Estimated by a model fitted to DFT

zinc-blende GaP [F-43m], Ag at a site normally held by Ga paired with Li at a site normally held by Ga at nearest-neighbour distance | ML-estimated HSE06 (remark: shallow levels aren't counted) | location of ε(-1/-2) above the valence band edge 0.65 eV
polar orthorhombic HfO2, Fe on the Hf sublattice and one B atom in place of a host Hf atom side by side | estimated HSE06 (remark: shallow levels aren't counted) | thermodynamic -1/-2 level above the valence band 1.69 eV
bixbyite Y2O3, N on O's site next to interstitial Cu | ML-HSE06 (remark: shallow levels aren't counted) | (+6/+5) level measured from the valence band maximum 0.7 eV
2H-AlN, nearest-neighbor pair of niobium on the aluminum site and a B_Al substitution | ML-predicted HSE06 (remark: shallow levels aren't counted) | ε(+1/0) − E_V 3.77 eV
tungstenite (WS2) [P63/mmc], complex of Mo on the W sublattice and a single Co interstitial at nearest-neighbour separation | ML-predicted HSE06 (remark: shallow levels aren't counted) | position of the +1/0 level above the VBM 1.24 eV
diamond-cubic Ge [Fd-3m], Bi_Ge-Li_i pair | surrogate HSE06 (remark: shallow levels aren't counted) | ε(+2/0) referenced to the valence band edge 0.58 eV
α-quartz SiO2 [P3221], carbon in place of one oxygen atom next to interstitial silicon | ML-predicted HSE06 (remark: shallow levels aren't counted) | transition level above valence band (-1/-2) 7.14 eV
HfSiO4 [I41/amd], Nb on Si's site next to a vacancy of Hf | ML-HSE06 (remark: shallow levels aren't counted) | E(-1/-3) − E_VBM 1.92 eV
4H-SiC [P63mc], P on C's site next to a vacancy of C | estimated HSE06 (remark: shallow levels aren't counted) | ε(+3/+1) − E_V 1.09 eV
HfZrO4 [Pc], 1NN complex of one Mg atom in place of a host Zr atom with Mn substituting for Zr, an ordered alloy | ML-predicted HSE06 (remark: shallow levels aren't counted) | -3/-4 charge-state transition energy above the VBM 3.17 eV
rutile tin dioxide, vanadium interstitial complexed with a hydrogen interstitial | ML-DFT-HSE06 (remark: shallow levels aren't counted) | transition level above valence band (+3/+2) 1.92 eV
zinc-blende SiGe [F-43m], As_Ge-V_Ge pair, an ordered alloy | estimated HSE06 (remark: shallow levels aren't counted) | -1/-2 ionization level above the VBM 0.89 eV
wurtzite BeO, substitutional P on the O site with the F_O substitutional defect as its nearest neighbour | surrogate HSE06 (remark: shallow levels aren't counted) | ε(+4/+3) above the valence band maximum 0.65 eV
wurtzite ZnO [P63mc], Ca on Zn's site next to Na on Zn's site | estimated HSE06 (remark: shallow levels aren't counted) | 0/-1 ionization level above the VBM 0.15 eV
diamond cubic Si, Mn_i-N_i complex | estimated HSE06 (remark: shallow levels aren't counted) | ε(+1/0) referenced to the valence band edge 0.6 eV
sphalerite ZnTe, nearest-neighbour pair of a single Te vacancy and C occupying one Te site | surrogate HSE06 (remark: shallow levels aren't counted) | 0/-2 charge-state transition energy above the VBM 1.54 eV